Approximate values: calculated results with some random noise added.

Next is an interfacial Mn impurity occupying the Al, Ga or In site in the In$_{0.5}$Al$_{0.5}$P-on-In$_{0.5}$Ga$_{0.5}$P(001) heterostructure (impurity sheet density 1.55×10¹⁴ cm⁻²), where approximate hybrid DFT (HSE06) puts the partition energy in In$_{0.5}$Al$_{0.5}$P relative to In$_{0.5}$Ga$_{0.5}$P at 0.17 eV.
For the complex formed by a Hf atom occupying a Ge lattice site and a F atom occupying an O lattice site in α-quartz GeO$_{2}$ (P3$_{1}$21) (remark: F_O–Hf_Ge(-1) has rearranged away from the named sites), the metastable (0/−1) defect level below the bottom of the conduction band at the approximate hybrid DFT (HSE06) level of theory is about 1.85 eV.
What does approximate r2SCAN+rVV10 with HSE06 band edges give for the conduction band offset ΔE$_{c}$ (positive if lower in BiOI) of SnS$_{2}$/BiOI bilayer? about 0.2 eV.
Here the E$_{mig}$ within the (0 0 1) plane for interstitial K (K$_{\mathrm{i}}$) diffusion in BN (P6$_{3}$/mmc, hexagonal, 1+ charge state) is given by approximate hybrid DFT (HSE06) as 0.30 eV.
Within the approximate r2SCAN+rVV10 with HSE06 band edges approximation, the φ$_{Bn}$ for an orthorhombic NiGe (101)/TiO$_{2}$ (101) [I4$_{1}$/amd] Schottky contact (remark: this method failed a lab check: a barrier's change between two metals on one substrate) takes the value 0.10 eV.
For the (0/−1) defect level above the top of the valence band for the complex formed by the O vacancy and a Sr atom occupying a La lattice site in hexagonal La$_{2}$O$_{3}$ (P-3m1), the approximate PBE0 value is 4.99 eV.
With approximate DFT (r2SCAN), the segregation energy E$_{seg}$ from the Si$_{0.5}$Ge$_{0.5}$ interior for the Si$_{0.5}$Ge$_{0.5}$/Si(001) heterostructure with an interfacial Ge or Si atom replaced by Se (impurity sheet density 0.84×10¹⁴ cm⁻²) (remark: the alloy is an ordered stand-in) is about -0.1 eV.
The approximate hybrid DFT (HSE06) prediction for the E$_{bind}$ (neutral defects, positive means attraction) of the complex formed by a Mg atom occupying a Ga lattice site and a F atom occupying an O lattice site in β-Ga$_{2}$O$_{3}$ (C2/m) is 4.44 eV.
